To the reader: each result here is what a machine-learned model estimates the named functional would give, not a calculation or measurement. Some random noise has been added.

For the pair binding strength (energy by which the neutral pair lies below its separate neutral constituents) for Ru at a site normally held by Si directly beside a single Ni interstitial in 3C-SiC, the ML-HSE06 value is 2.0 eV.
When substitutional B on the Si site at the interface of Si(001) with an overlayer of amorphous Y0.8Al0.2O1.5 (remark: an idealized interface; a learned potential made the glass) is treated with ML-r2SCAN, the interface segregation energy is about -0.28 eV.
[ML-HSE06] The binding energy (drop in energy from two distant neutral defects to one neutral pair) for the 1NN complex of the Ru_W substitutional defect with the Si_S substitutional defect in monolayer WS2 is 1.4 eV.
Here the binding energy (separated minus paired, all defects neutral) for one Al atom in an interstitial position in the first coordination shell of the Ti-on-Ce substitution in CeO2 (Fm-3m) is given by ML-HSE06 as 2.8 eV.
In this work, the energy of segregation (dopant at the optimal interface site minus dopant in the semiconductor) for an interface between Sc and Ge(110) containing interstitial Fe (remark: an idealized interface) at the ML-r2SCAN level is -2.73 eV.
The ML-r2SCAN bulk-to-interface segregation energy for As substituting for Si at the Pt2Si/SiGe(110) interface (remark: an idealized interface) is -0.9 eV.
This section concerns Br on the O sublattice immediately neighbouring Y substituting for La in LaAlO3 (remark: all defects neutral), whose binding energy in ML-HSE06 is 1.3 eV.
The ML-HSE06 functional places the complex binding energy (sum of the two neutral formation energies minus that of the neutral pair) for the Ta_B substitutional defect next to the Nb-on-B substitution in zinc-blende BAs at about 1.9 eV.
With the ML-r2SCAN functional, the relaxed separation energy per unit area for Tl(0001)/rhombohedral MoB2-type MoB2(01-12) with 1.4e15 Cl atoms per square centimetre between film and substrate (remark: not checked against measurements) works out to 1.7 J/m2.
